Estimates from a network trained on simulations for possibly hypothetical materials (not calculations).

formula & space group & method & electron polaron binding energy [meV] \\
\hline
NaSm$_3$SiO$_7$ & P6$_3$ & ML-DFT (r2SCAN) & 170 \\